Rough figures, taken from calculations and perturbed at random.

The predicted ε(0/-) − Ev for the Al_Ge–Y_Ge center in hexagonal germania (remark: Al_Ge–Y_Ge can rearrange into a lower defect), using approximate hybrid DFT (HSE06), is 2.77 eV.
Approximate DFT (r2SCAN) | a vacancy of Ga next to interstitial H in wurtzite GaN (P63mc) | ε(0/-) − Ev | 0.77 eV
For the Sc_Al–v_N center in w-aluminum nitride, approximate PBE0 gives the ε(-/2-) − Ev as 5.46 eV.
Density functional theory with approximate hybrid DFT (HSE06) puts the ε(6+/4+) − Ev for the Ca_Hf–S_O center in m-hafnia (remark: the host may rearrange around Ca_Hf–S_O(+6); Ca_Hf–S_O(+6) may not be converged; Ca_Hf–S_O(+4) may not be converged) at 0.16 eV.
